A fitted model's guesses for materials that may not exist (not first-principles results):

ML-r2SCAN+rVV10 with HSE06 band edges run on MgF2(100)/Au(111) interface finished: Schottky barrier height for electrons = 3.25 eV